Q: What does an ML model of a learned potential give for amorphous 84.4SiO₂-12.7Al₂O₃-2.9Ta₂O₅ (mol%)?
A: The density is 2.5 g cm⁻³.

Task: estimate the ML-r²SCAN+rVV10 result for amorphous Mo₄₅Zr₅N₃H₄₇ (ρ = 2.228 g/cm³) (remark: a learned potential made the glass).
Answer: Young's modulus 189 GPa

Q: What does ML-r²SCAN with HSE06 band edges give for Al substituting for Sn (Al(Sn)) in LiSnAsTe (space group I2₁2₁2₁, orthorhombic) (remark: further charges may be stable)?
A: The (0/-1) acceptor level above the valence band is 0.1 eV.

Q: What does ML-DFT-r2SCAN give for IrGa on Si(110), with segregated Be?
A: The areal energy density of the interface is -0.1 J/m2.

Task: estimate the ML-DFT-r2SCAN result for Gd₂Zr₂O₇ (space group Cc, monoclinic).
Answer: ε(0) 31

Q: What does an ML model of a dielectric-dependent hybrid + SOC give for the interface of NaSb₀.₅Nb₀.₅O₃ with KNbO₃, strained to KTa₀.₅Sb₀.₅O₃ (001) (remark: this method failed a lab check)?
A: The VBO (NaNb₀.₅Sb₀.₅O₃ relative to KNbO₃) is -0.4 eV.

Task: estimate the ML-r²SCAN with HSE06 band edges result for N on O's site in CaAl2O4 (space group Fd-3m) (in the growth that favours it most) (remark: further charges may be stable).
Answer: E_form (EF at midgap) 1.8 eV

Task: estimate the ML-DFT-HSE06 result for Y₄As₂Se₃ (space group P-3m1, trigonal).
Answer: high-frequency relative permittivity 7.9

Q: What does ML-DFT-r2SCAN give for Sr₃AuCu₂Al₃ (space group P-62m, hexagonal)?
A: The estimated Eg is 0.0 eV.

Task: estimate the ML-DFT-r2SCAN result for CsGaH₃ (space group P-3m1, trigonal).
Answer: E_f -0.2 eV atom⁻¹

Q: What does ML-r²SCAN+rVV10 give for Sb2OSeS (space group C2/m)?
A: The modulus of rigidity (G) is 19 GPa.

Q: What does ML-r²SCAN+rVV10 give for Hf₂RhAuSe₆ (space group P2₁, monoclinic)?
A: The effective mass of a hole (m*h) is 0.8 mₑ.

Task: estimate the ML-r²SCAN+rVV10 result for ZnP (space group Pnma, orthorhombic).
Answer: E_f -0.2 eV atom⁻¹

Task: estimate the ML-DFT-r2SCAN result for a neutral vacant Ca site (Va(Ca)) in CaZnAs₂ (space group Pnma, orthorhombic) (Ca-rich chemical potentials).
Answer: E_f 3.7 eV

Q: What does ML-r²SCAN+U and HSE06 give for Cs₃K₆Sr₃PdF₁₇ (space group I-42d, tetragonal)?
A: The ε(0) is 8.

Q: What does ML-r²SCAN+rVV10 give for BiBr₃ in bilayer form (remark: this method failed a lab check)?
A: The energy per unit area required to separate the layers is 0.18 J/m2.

Task: estimate the ML-DFT-r2SCAN result for amorphous Si75Al17La8 oxide (remark: a learned potential made the glass).
Answer: ΔE_form -3.0 eV atom⁻¹

Task: estimate the ML-r²SCAN with HSE06 band edges result for AuCu on Ga2AsP(110) (remark: this method failed a lab check).
Answer: barrier height ΦBn 1.2 eV

Q: What does ML-DFT-r2SCAN give for SrPdSn (space group P1, triclinic)?
A: The estimated Eg is 0.0 eV.

Task: estimate the ML-r²SCAN+rVV10 with HSE06 band edges result for monolayer h-BN on Re(0001) (remark: this method failed a lab check).
Answer: barrier height ΦBn 2.2 eV

Q: What does ML-DFT-r2SCAN give for K₃ScSb₂O₆ (space group P-3m1, trigonal)?
A: The modulus of rigidity (G) is 34 GPa.

Q: What does ML-DFT-r2SCAN give for Ba₈IrCoPt₂ (space group Cmmm, orthorhombic)?
A: The modulus of rigidity (G) is 9 GPa.

Q: What does ML-DFT-r2SCAN give for amorphous SiO2/HfO2 with an oxide layer of 75% Sr and 25% Al (remark: a learned potential made the glass; this method failed a lab check; the HfO2 is largely crystalline)?
A: The threshold voltage shift is -0.89 V.

Task: estimate the ML-r²SCAN+rVV10 with HSE06 band edges result for ThIr₅(10-10)/Ba₃P₄(100) (remark: this method failed a lab check).
Answer: barrier height ΦBn 0.5 eV

Q: What does ML-DFT-HSE06 give for a (100)-oriented LiFeP₂O₇ surface (space group P-1, triclinic) (from the bulk band edges)?
A: The ionization potential is 9.4 eV.

Q: What does ML-DFT-r2SCAN give for BaSi₂O₂N₂ (space group P2₁/c, monoclinic) (temperature: 300)?
A: The κL (avg., isotopically pure, 300 K, r2SCAN-BTE) is 4 W/(m K).

Task: estimate the ML-DFT-r2SCAN result for ScTiNb₄ (space group F-43m, cubic).
Answer: bulk modulus 129 GPa

Task: estimate the ML-r²SCAN with HSE06 band edges result for an In antisite on the Sn site (In(Sn)) in CuInSnS₄ (space group I-4, tetragonal) (remark: further charges may be stable).
Answer: (0/-1) acceptor level above the valence band 0.3 eV

Q: What does ML-DFT-r2SCAN give for a (100)-oriented Pr₅Si₃ surface (space group I4/mcm, tetragonal)?
A: The work function Φ is 2.8 eV.

Q: What does ML-DFT-HSE06 give for the (110) surface of CdFe2Te4 (space group I-42m) (from the bulk band edges)?
A: The ionization potential is 5.8 eV.

Task: estimate the ML-r²SCAN+rVV10 result for P63mc CdS(11-20) on R3m CsGeI3(11-20), fit 2 (remark: this method failed a lab check).
Answer: work per unit area to separate the interface into two free surfaces 0.2 J/m2

Q: What does ML-DFT-r2SCAN give for LaPt₂RuGe (space group P4/mmm, tetragonal)?
A: The estimated Eg is 0.0 eV.